ML estimates (not first-principles results):

ThS3 (2L)
functional: ML-r²SCAN+rVV10
remark: this method failed a lab check
W_sep: 0.279 J/m^2

amorphous Si46Al43La11 oxide
functional: an ML model of a learned potential
mass density (ρ): 2.97 g/cm³

amorphous P-B-Nb (25 at.% B and 17 at.% Nb, balance P)
functional: ML-r²SCAN
remark: a learned potential made the glass; the modulus is about 15% above a fully relaxed glass's
elastic modulus: 116 GPa

orthorhombic La2 O5 Sn1 (Pnma, no. 62), (301) surface plane
functional: ML-r²SCAN+rVV10
ionization potential (IP): 5.73 eV

monoclinic Hf6 N1 Nb2 (C2/m, no. 12), (010) surface plane
functional: ML-r²SCAN
surface energy: 2.03 J/m^2

hexagonal As3 S3 Se3 Te1 W2 (P-6, no. 174), temperature: 300
functional: ML-r²SCAN+rVV10
isotropic average of the lattice thermal conductivity tensor at 300 K without isotopic disorder (phonon Boltzmann equation, r2SCAN meta-GGA): 13.5 W/m·K

Al2SiS5 (Pnnm)
functional: ML-r²SCAN+rVV10
isotropic average of the lattice thermal conductivity tensor at 300 K without isotopic disorder (phonon Boltzmann equation, r2SCAN meta-GGA): 5.5 W/m·K

tetragonal As4 In2 Mg1 Si1 (I-42m, no. 121), arsenic vacancy, in the growth that favours it most
functional: ML-r²SCAN+rVV10 with HSE06 band edges
remark: further charges may be stable
formation energy (EF = Eg/2): 2.38 eV